A fitted model's guesses for real and hypothetical materials (not calculations).

formula & functional & remark & work of interfacial separation per unit area [J/m2] \\
\hline
Re(0001) on NbB(010) (CrB structure) & ML-r2SCAN+rVV10 & this method failed a lab check & 4.94 \\
monazite-structured LaPO4(001)/V(110) interface & ML-r2SCAN+rVV10 & this method failed a lab check & 1.47 \\
Ta-terminated TaN(0001) (ε-TaN type)/Cd(0001) interface & ML-r2SCAN+rVV10 & this method failed a lab check & 3.26 \\
Al-terminated 211 MAX-structured Nb2AlC(0001)/V(110) interface & ML-r2SCAN+rVV10 & this method failed a lab check & 4.29 \\
Ga2O3(100) (β-gallia type)/V(110) interface & ML-r2SCAN+rVV10 & this method failed a lab check & 2.25 \\
Sc(0001) on KBr(001) (rock salt structure) & ML-r2SCAN+rVV10 & this method failed a lab check & 0.43 \\
molybdenum disilicide-structured MoSi2(110)/Cr(110) interface & ML-r2SCAN+rVV10 & this method failed a lab check & 4.38 \\
rock salt-structured SrO(110)/Zn(0001) interface & ML-r2SCAN+rVV10 & this method failed a lab check & 1.34 \\
Cu(111) on La2O3(0001) (A-type sesquioxide structure) & ML-r2SCAN+rVV10 & this method failed a lab check & 0.95 \\
ruthenium diboride-structured OsB2(110)/Ni(001) interface & ML-r2SCAN+rVV10 & this method failed a lab check & 4.57 \\
ζ-Fe2N-structured Mo2C(110)/CuZn(110) interface & ML-r2SCAN+rVV10 & this method failed a lab check & 3.30 \\
fluorite-structured CeO2(111)/Ca(111) interface & ML-r2SCAN+rVV10 & this method failed a lab check & 2.13 \\
Pt(001) on N-ended TaN(11−21) (ε-TaN structure) & ML-r2SCAN+rVV10 & this method failed a lab check & 3.60 \\
orthorhombic perovskite-structured NaTaO3(120)/Ni(001) interface & ML-r2SCAN+rVV10 & this method failed a lab check & 1.28 \\
Ag(111) on Zr-ended ZrB2(0001) (aluminium diboride structure) & ML-r2SCAN+rVV10 & this method failed a lab check & 3.23 \\
B-type pentoxide-structured Ta2O5(110)/Zr(0001) interface & ML-r2SCAN+rVV10 & this method failed a lab check & 2.55 \\
TiAl-terminated antiperovskite-structured Ti3AlC(001)/Bi(0001) interface & ML-r2SCAN+rVV10 & this method failed a lab check & 1.25 \\
Si-terminated 312 MAX-structured Ti3SiC2(0001)/Pt(001) interface & ML-r2SCAN+rVV10 & this method failed a lab check & 5.08 \\
B-type pentoxide-structured Ta2O5(110)/Sn(100) interface & ML-r2SCAN+rVV10 & this method failed a lab check & 0.61 \\
ζ-Fe2N-structured Mo2C(110)/Nb(110) interface & ML-r2SCAN+rVV10 & this method failed a lab check & 4.62 \\
Fe(110) on AlN(11−20) (wurtzite structure) & ML-r2SCAN+rVV10 & this method failed a lab check & 2.48 \\
Ni(111) on MgTiO3(0001) (ilmenite structure) & ML-r2SCAN+rVV10 & this method failed a lab check & 0.94 \\
Ag(001) on Nb2O5(111) (B-type pentoxide structure) & ML-r2SCAN+rVV10 & this method failed a lab check & 0.71 \\
Ga2O3(100) (β-gallia type)/RuAl(110) interface & ML-r2SCAN+rVV10 & this method failed a lab check & 1.05 \\